Surrogate-model predictions

With ML-HSE06, we obtain for a C_O substitution next to In at a Zr site in monoclinic ZrO2 (remark: shallow levels aren't counted) a ε(+3/+2) referenced to the valence band edge of 2.98 eV.
With ML-HSE06, we obtain for Zn substituting for W directly beside the O interstitial in bulk 2H-WS2 (remark: shallow levels aren't counted) a transition level above valence band (0/-1) of 0.46 eV.
Calculations on Lu substituting for Ga with O at an interstitial site as its nearest neighbour in wurtzite GaN (P63mc) with ML-predicted HSE06 (remark: shallow levels aren't counted) yield an energy of the 0/-2 transition above the valence band top of 2.46 eV.
Calculations on Cd on Si's site next to Ge on Si's site in 4H-SiC (P63mc) with ML-HSE06 (remark: shallow levels aren't counted) yield a 0/-1 level relative to the VBM of 0.63 eV.
Calculations on a single Au atom replacing Si paired with Sn occupying one Si site at nearest-neighbour distance in diamond cubic Si (Fd-3m) with ML-predicted HSE06 (remark: shallow levels aren't counted) yield a E(+1/0) − E_VBM of 0.26 eV.
Calculations on Al occupying one Zn site adjacent to Sb at a site normally held by Zn in zinc-blende ZnTe with ML-predicted HSE06 (remark: shallow levels aren't counted) yield a transition level above valence band (+1/0) of 1.07 eV.
With surrogate HSE06, we obtain for F on the O sublattice and Na substituting for Hf on neighbouring sites in HfO2 (Pca21) (remark: shallow levels aren't counted) a thermodynamic -2/-4 level above the valence band of 5.94 eV.
With ML-HSE06, we obtain for Ca occupying one Si site paired with an extra Cu atom between lattice sites at nearest-neighbour distance in α-quartz SiO2 (remark: shallow levels aren't counted) a -1/-3 level, VBM-referenced of 7.44 eV.
Calculations on substitutional boron on the zirconium sublattice paired with calcium replacing a hafnium atom in Hf0.5Zr0.5O2 in hafnia's polar orthorhombic form, with Hf and Zr in alternate (001) planes with ML-estimated HSE06 (remark: shallow levels aren't counted) yield a ε(+1/0) − E_V of 0.87 eV.
Calculations on a complex of substitutional tantalum on the lanthanum sublattice and the oxygen vacancy in hexagonal La2O3 with ML-estimated HSE06 (remark: shallow levels aren't counted) yield a position of the +2/0 level above the VBM of 4.39 eV.
With estimated HSE06, we obtain for the Ga_O-Ta_Zn pair in InGaZnO4 (P2/m) (an ordered alloy) (remark: shallow levels aren't counted) a +1/0 thermodynamic level (from VBM) of 2.86 eV.
Calculations on a nearest-neighbor pair of Zn on the C site and N in place of one C atom in cubic diamond (C) with estimated HSE06 (remark: shallow levels aren't counted) yield a ε(+1/0) − E_V of 0.74 eV.